Formula & Symmetry & Case & Functional & Remark & Result \\
\hline
monolayer SnSe on Os(10-10) & - & - & ML-r2SCAN+rVV10 & - & unrelaxed work of adhesion 3.29 J/m² \\
Cu2GeMgTe4 & I-42m, #121 & zinc substituting for copper, optimal growth conditions for forming the defect & ML-r2SCAN+rVV10 with HSE06 band edges & further charges may be stable & E_form (EF at midgap) 0.46 eV \\
C7GeHf2N11Nb14 & P-3m1, #164 & - & ML-DFT-PBEsol & - & shear modulus G 162 GPa \\
HfS3SeTe2Zr2 & P-6, #174 & - & ML-r2SCAN+D4 & - & formation energy from the elements -1.48 eV per atom \\
Ba3In2Ge4 & Cm & - & ML-DFT-r2SCAN & - & formation energy from the elements -0.59 eV per atom \\
Te2Tl(01-11) & P-3m1, #164 & - & ML-DFT-r2SCAN & - & vacuum work function 4.57 eV \\
amorphous Zn15Ta13Se72 & - & - & ML-r2SCAN+rVV10 & a learned potential made the glass & elastic modulus 25.0 GPa \\
As2O7Si & C2/c, #15 & phosphorus substituting for silicon & ML-DFT-HSE06 & further charges may be stable & acceptor level (0/−1) above Ev 3.87 eV \\
Zn0.3125Cd0.6875Se/In0.5625Al0.3125Ga0.125P on Zn0.375Cd0.625Se(001) & - & - & ML-HSE06+SOC & this method failed a lab check & valence band offset (Zn0.3125Cd0.6875Se relative to In0.5625Al0.3125Ga0.125P) -0.35 eV \\
In2N2Sr & R-3m, #166 & strontium on the nitrogen site & ML-DFT-HSE06 & further charges may be stable & donor level (+1/0) above Ev 0.92 eV \\
BaRb2S2 & R-3m, #166 & - & ML-r2SCAN+rVV10 & - & me* 0.47 m0 \\
Gd2O11Po4 & C2/c, #15 & polonium on the gadolinium site, optimal growth conditions for forming the defect & ML-r2SCAN with HSE06 band edges & further charges may be stable & E_form (EF at midgap) 0.35 eV \\